These calculated values have been blurred a little, so none is exact.

Approximate r2SCAN with HSE06 band edges puts the electron barrier for ZrC on Ge(110) (remark: this method failed its lab check) at about 0.58 eV.
We report the approximate r2SCAN with HSE06 band edges electron barrier for Fe/β-Ga$_{2}$O$_{3}$(001) (remark: this method failed its lab check) as about 0.5 eV.
The table lists the approximate r2SCAN+rVV10 with HSE06 band edges electron barrier for the hexagonal Zr(10$\bar{1}$1)/orthorhombic BaMgF$_{4}$(010) interface (remark: this method failed a lab check: a barrier's change between two metals on one substrate) as about 1.7 eV.
Approximate r2SCAN with HSE06 band edges | Tb/3C-SiC(001) (remark: this method failed its lab check; 4f levels left out) | electron barrier | about 0.49 eV
With the approximate r2SCAN+rVV10 with HSE06 band edges functional, the electron barrier for the tetragonal HfSiS(001)/cubic ZnS(100) interface (remark: this method failed a lab check: a barrier's change between two metals on one substrate) works out to about 2.6 eV.
Approximate r2SCAN with HSE06 band edges puts the electron barrier for ZrSi$_{2}$/Ga$_{2}$AsP(110) (remark: this method failed a lab check: a barrier's change between two contacts on one III–V crystal; this method failed a lab check: a barrier's change between two nitrides or other such compounds on Si or Ge) at 0.8 eV.
The electron barrier for Os(0001) on a ZrO2-terminated cubic perovskite-type BaZrO$_{3}$(001) substrate, according to approximate r2SCAN+rVV10 with HSE06 band edges, is about 2.43 eV.
Next is Cu$_{3}$Au(111) on an antifluorite-type Na$_{2}$O(110) substrate, where approximate r2SCAN+rVV10 with HSE06 band edges puts the electron barrier at 0.94 eV.
In approximate r2SCAN+rVV10 with HSE06 band edges, the electron barrier associated with the rutile RuO$_{2}$(110)/orthorhombic Na$_{2}$S$_{5}$(110) interface (remark: this method failed a lab check: a barrier's change between two metals on one substrate) is about 2.22 eV.
Checked the approximate r2SCAN+rVV10 with HSE06 band edges electron barrier for P42/n Nb3Si(110) on Pm-3m LaAlO3(110) (remark: this method failed a lab check: a barrier's change between two metals on one substrate) and got about 0.69 eV.
Modelling Pt$_{5}$Ga$_{3}$/ZnO(000$\bar{1}$) (remark: this method failed its lab check) with approximate r2SCAN with HSE06 band edges, one finds that the electron barrier is 0.30 eV.
The short answer is that the approximate r2SCAN+rVV10 with HSE06 band edges electron barrier for monolayer WSSe (Se side down) on Ru(10-10) (remark: this method failed a lab check: a barrier's change between two contacts, against spectra) is about 0.87 eV.
In approximate r2SCAN+rVV10 with HSE06 band edges, the electron barrier associated with the delafossite PtCoO$_{2}$(0001)/spinel Co$_{3}$O$_{4}$(111) interface (remark: this method failed a lab check: a barrier's change between two metals on one substrate) is 0.63 eV.
